Surrogate-model predictions

We ran ML-estimated DFT-HSE06 on Br on N's site next to interstitial Cr in h-BN in P63/mmc and found that its complex binding energy (positive = bound) for (Br_N-Cr_i)^{••••} from Br_N^{••} + Cr_i^{••} is -2.67 eV.
When the Co–Na complex (Co_i–Na_Mo) in molybdenite (molybdenum(IV) sulfide) in P63/mmc, no. 194 is calculated with surrogate DFT-HSE06, the complex binding energy (positive = bound) for (Na_Mo-Co_i)′′ from Na_Mo′′′ + Co_i^{•} is 1.59 eV.
When Be on In's site next to interstitial Li in bixbyite In2O3 in Ia-3 is calculated with ML-DFT-HSE06, the complex binding energy (positive = bound) for (Be_In-Li_i)^{•} from Be_In^{×} + Li_i^{•} is 0.57 eV.
We ran surrogate DFT-HSE06 on the Li–H complex (Li_i–H_i) in aluminum nitride and found that its complex binding energy (positive = bound) for (H_i-Li_i)^{••} from H_i^{•} + Li_i^{•} is -0.31 eV.
We ran ML-estimated DFT-HSE06 on the vacancy–Nb complex (VO–NbHf) in ferroelectric orthorhombic hafnium dioxide and found that its complex binding energy (positive = bound) for neutral pair from neutral constituents is 0.67 eV.
We ran surrogate DFT-HSE06 on Be on Si's site next to Fe on Si's site in beta-Si3N4 in P63/m and found that its complex binding energy (positive = bound) for (Be_Si-Fe_Si)^{•} from Be_Si^{×} + Fe_Si^{•} is 0.78 eV.
When the Li–C complex (LiSi–CSi) in alpha-quartz silicon dioxide is calculated with ML-predicted DFT-HSE06, the complex binding energy (positive = bound) for neutral pair from neutral constituents is 1.6 eV.
When the Be–Ag complex (BeSi–AgC) in 3C-silicon carbide is calculated with ML-DFT-HSE06, the complex binding energy (positive = bound) for (Ag_C-Be_Si)^{••} from Ag_C^{••} + Be_Si^{×} is 3.34 eV.
When the K–Y complex (K_i–Y_Mg) in magnesia is calculated with ML-predicted DFT-HSE06, the complex binding energy (positive = bound) for (Y_Mg-K_i)^{••} from Y_Mg^{•} + K_i^{•} is -0.44 eV.
When the Li–Te complex (Li_i–Te_O) in monoclinic zirconium oxide is calculated with estimated DFT-HSE06, the complex binding energy (positive = bound) for (Te_O-Li_i)^{•••••••} from Te_O^{••••••} + Li_i^{•} is -0.58 eV.
When the N–In complex (N_i–In_Si) in silicon is calculated with ML-DFT-HSE06, the complex binding energy (positive = bound) for n-type limit, E_F = E_c is 0.19 eV.
We ran estimated DFT-HSE06 on the Fe–Be complex (Fe_i–Be_i) in gallium(III) nitride and found that its complex binding energy (positive = bound) for (Be_i-Fe_i)^{••} from Be_i^{••} + Fe_i^{×} is 0.41 eV.
When C on O's site next to Ca on Y's site in cubic Y2O3 in Ia-3 is calculated with surrogate DFT-HSE06, the complex binding energy (positive = bound) for (C_O-Ca_Y)′ from C_O^{×} + Ca_Y′ is 0.22 eV.
When the Ta–Sc complex (TaZn–ScGa) in IGZO in P2/m, no. 10 (ordered arrangement of the alloy atoms) is calculated with surrogate DFT-HSE06, the complex binding energy (positive = bound) for (Sc_Ga-Ta_Zn)^{•••} from Sc_Ga^{×} + Ta_Zn^{•••} is 0.12 eV.
We ran ML-estimated DFT-HSE06 on the vacancy–Mg complex (VO–MgLa) in hexagonal lanthanum(III) oxide in P-3m1, no. 164 and found that its complex binding energy (positive = bound) for (Mg_La-Vac_O)′ from Mg_La′ + Vac_O^{×} is 0.04 eV.
When the C–Re complex (C_i–Re_W) in 2H-tungsten diselenide is calculated with surrogate DFT-HSE06, the complex binding energy (positive = bound) for E_F = E_v + E_g/2 is 0.31 eV.